Within ML-r2SCAN+U, AlIn6Ni4Pb3O20 (C222) is found to have an estimated bandgap energy of 0.00 eV.